Crystal  Space group  System  Theory  Remark  Result
Ag₂GeS₃  Imm2  neutral vacancy on the Ag sublattice, Ag-rich limit  ML-r²SCAN  -  formation energy E_f 0.45 eV
amorphous 93SnO₂–7Al₂O₃ (mol%)  -  -  ML-r2SCAN with HSE06's shift  a learned potential made the glass; this method failed a lab check  predicted Tauc band gap 2.35 eV
cubic CsPbBr₃(110) on hexagonal Ba₄Ta₂O₉(10-10)  -  -  ML-r2SCAN+rVV10  this method failed a lab check  work of separation 0.64 J/m^2
tetragonal BaSe₃(100)/tetragonal Sr₄As₂O(001) interface  -  -  ML-r2SCAN+rVV10 with HSE06 band edges  -  valence-band offset (film minus the substrate) -0.81 eV
H₂Ni₂Th  P6/mmm  -  ML-r²SCAN  -  K0 141 GPa
amorphous In41Zn30Na21Ga8 oxide  -  -  ML-r2SCAN+rVV10  a learned potential made the glass  modulus of elasticity 85 GPa
O₃TbZr  Pnma  migration of the Tb vacancy, ion charge: 3, path: the easiest  ML-r2SCAN+U on a learned potential's paths  -  diffusion barrier 2.61 eV
CaScSe₄Y₂  P4/nmm  -  ML-HSE06  -  predicted bandgap 0.00 eV
Cl₃OV (100) surface  Pnma  -  ML-r²SCAN  -  VBM depth below vacuum 8.31 eV
KYCdCl6  P-31c  -  ML-HSE06  -  predicted bandgap 5.83 eV
GeHfPt  F-43m  -  ML-r²SCAN  -  static dielectric constant ε0 19.2
amorphous Al71Co17Si12 oxide  -  -  ML-r²SCAN  a learned potential made the glass  static relative permittivity 8.6
ordered CaTe₀.₅Se₀.₅  R-3m  -  ML-r2SCAN+rVV10  -  hole effective mass 0.62 m_e
La₂Sb/3C-SiC(001) Schottky junction  -  -  ML-r2SCAN with HSE06 band edges  this method failed a lab check  Schottky barrier to the conduction band 0.45 eV
amorphous 46B₂O₃–32Lu₂O₃–22In₂O₃ (mol%)  -  -  ML-r2SCAN+rVV10  a learned potential made the glass  formation energy per atom (E_form) -2.80 eV atom⁻¹
indium vanadate  P2/c  interstitial H atom, in the growth limit that most favours this defect  ML-r2SCAN with HSE06 band edges  further charges may be stable  defect formation energy at mid-gap -0.49 eV
CuReTa₂Te₃  I4mm  -  ML-r²SCAN  -  predicted bandgap 0.00 eV
S₃Te  P2₁/m  -  ML-r2SCAN+U  -  K0 11.6 GPa
USe2Br2  P-1  -  ML-r2SCAN+rVV10  -  direction-averaged phonon thermal conductivity of the isotopically pure crystal at 300 K from the Boltzmann transport equation with r2SCAN 1.32 W/mK
Cs6Li5AlAs2Te2Se2  Pccm  Cs on Al's site, in the growth that favours it most  ML-r2SCAN+rVV10 with HSE06 band edges  further charges may be stable  defect formation energy at mid-gap 2.25 eV
P63/mmc Mg(0001) on R-3m Al4C3(0001)  -  -  ML-r2SCAN+rVV10 with HSE06 band edges  this method failed a lab check  Schottky barrier to the conduction band 0.74 eV
LuMo on amorphous ZrO2 with 2 O/nm² between them  -  -  ML-r²SCAN  a learned potential made the glass; this method failed a lab check  effective work function 3.53 eV
Au₃Cd  P4/mmm  -  ML-r²SCAN  -  formation energy -0.13 eV atom⁻¹
Ti₂Cu₃/InAlAs₂(001) Schottky junction  -  -  ML-r²SCAN  -  interface energy -0.11 J/m^2